Within ML-r²SCAN, BiAgSSe (space group P4/nmm) is found to have a hole effective mass mp* of 0.53 m_0. The O vacancy (VO) in Na3B5O9·H2O (space group Pca2_1) was studied in ML-HSE06 (remark: further charges may be stable), where its (+/0) donor level above the valence band equals 3.38 eV.